Estimates, from a fitted model

Columns: ML-estimated volume per atom [Å³ per atom]; ML-estimated formation energy [eV/atom]
Eu3Ga2Br3O5F17 | 14.96 -2.42
NaGaBr4 | 32.1 -1.33
K2Cd3S3O13 | 13.93 -1.76
VAg3F6 | 13.95 -1.97
AsO | 17.43 -1.04
Ce2Ag3Ge6 | 20.5 -0.44
La0.904Ta3.88V0.12S8 | 19.50 -1.43
TaH4C5NClO5 | 12.73 -0.87